Surrogate-model predictions

monoclinic HfO2, titanium substituting for hafnium paired with a sodium atom at an interstitial site by ML-predicted HSE06 -> equilibrium binding energy at mid-gap 0.38 eV
Hf0.5Zr0.5O2 in hafnia's polar orthorhombic form, with Hf and Zr in alternate (001) planes, Sb at a site normally held by Zr and the Y-on-Hf substitution side by side by estimated HSE06 -> binding energy (positive if they attract) (Sb_Zr(+1) + Y_Hf(-1) → Sb_Zr–Y_Hf(0)) 0.26 eV
β-Ga2O3, F_O-F_i complex by surrogate HSE06 -> reaction energy gain for F_O(+1) + F_i(+1) → F_O–F_i(+2) -0.02 eV
wurtzite GaN in P63mc, Li on Ga's site next to interstitial Ga by surrogate HSE06 -> pair binding energy (Li_Ga(-2) + Ga_i(+3) → Li_Ga–Ga_i(+1)) 5.58 eV
4H-SiC, scandium at a silicon site paired with interstitial hydrogen by ML-HSE06 -> pair binding energy (Sc_Si(-1) + H_i(-1) → Sc_Si–H_i(-2)) -0.02 eV
alpha-SnO, K substituting for Sn paired with a Fe interstitial by estimated HSE06 -> binding energy (positive if they attract) (K_Sn(-1) + Fe_i(+2) → K_Sn–Fe_i(+1)) 0.72 eV
rutile SnO2 in P42/mnm, Mg on Sn's site next to S on O's site by estimated HSE06 -> binding energy (positive if they attract) (Mg_Sn(0) + S_O(+2) → Mg_Sn–S_O(+2)) 3.92 eV
bulk hexagonal BN, Mg on the B sublattice and Ca occupying one B site on neighbouring sites by surrogate HSE06 -> fixed-charge binding energy for Ca_B(+1) + Mg_B(+1) → Ca_B–Mg_B(+2) 1.57 eV
diamond-cubic Ge in Fd-3m, Fe_Ge substitutional defect next to an extra H atom between lattice sites by ML-predicted HSE06 -> reaction energy gain for Fe_Ge(0) + H_i(-1) → Fe_Ge–H_i(-1) 0.62 eV
wurtzite AlN, C_Al substitution next to a C_N substitution by ML-predicted HSE06 -> stabilization energy of the pair in C_Al(-1) + C_N(-1) → C_Al–C_N(-2) 1.56 eV
cubic diamond (C), S_C-Ni_i pair by estimated HSE06 -> binding energy (positive if they attract) (S_C(0) + Ni_i(0) → S_C–Ni_i(0)) 2.37 eV
beta-Si3N4 in P63/m, complex of B on the Si sublattice and substitutional In on the Si site at nearest-neighbour separation by ML-HSE06 -> complex binding energy for total charge -1 0.52 eV
α-quartz SiO2, Ga on O's site next to Mg on Si's site by estimated HSE06 -> complex binding energy, Ga_O(+1) + Mg_Si(-2) → Ga_O–Mg_Si(-1) 3.55 eV
InGaZnO4 in P2/m, complex of Nb substituting for Zn and a Re_In substitution, an ordered alloy by ML-predicted HSE06 -> pair binding energy at total charge +4 -0.82 eV
bixbyite In2O3 in Ia-3, substitutional Si on the O site adjacent to a single N atom replacing O by ML-HSE06 -> binding energy (positive if they attract) (between neutral defects) 2.29 eV
theta-Al2O3 in C2/m, N on O's site next to interstitial Na by estimated HSE06 -> binding energy (positive if they attract) (between neutral defects) 4.73 eV
Si, complex formed by substitutional Ga and substitutional vanadium by ML-estimated HSE06 -> binding energy Eb (energy released on pairing) for n-type limit, EF = Ec 0.18 eV
CuAu-type InGaAs2, tungsten in place of one gallium atom next to an oxygen atom at an interstitial site, an ordered alloy by ML-HSE06 -> charge-neutral pair binding energy 0.21 eV
monoclinic ZrO2 in P21/c, one Na atom in place of a host Zr atom and Ge at a site normally held by Zr side by side by ML-predicted HSE06 -> Fermi-level-dependent binding energy at the conduction band's bottom -0.71 eV
wurtzite ZnO, Cl on the O sublattice immediately neighbouring interstitial C by ML-HSE06 -> charge-neutral pair binding energy -0.19 eV
hexagonal La2O3, Ca on La's site next to Ge on La's site by ML-estimated HSE06 -> stabilization energy of the pair in Ca_La(-1) + Ge_La(+1) → Ca_La–Ge_La(0) 0.3 eV
rhombohedral LaAlO3, Hf at a site normally held by Al and Ag at a site normally held by La side by side by ML-predicted HSE06 -> binding energy for Ag_La(0) + Hf_Al(+1) → Ag_La–Hf_Al(+1) 0.36 eV